* tetragonal MnNbIr2Sn2 [I-42d]: ML-r2SCAN+rVV10 enthalpy of formation -0.44 eV atom⁻¹